Machine-learning estimates, not calculations

P21/m TaSe3 (10-2) deposited on I-42d CdSnP2 (110) was studied in estimated r2SCAN+rVV10 (remark: this method failed a lab check: work of separation), where its ideal work of separation (W_sep) equals 0.5 J/m².